| formula | method | result |
|---|---|---|
| cubic RbBr (110)/orthorhombic RuP$_{2}$ (010) heterojunction, coincidence cell 2 | ML-r2SCAN+rVV10 with HSE06 band edges | valence offset (film less substrate) -2.0 eV |
| NiGe deposited on BP (110) | ML-r2SCAN | interface energy 1.7 J/m² |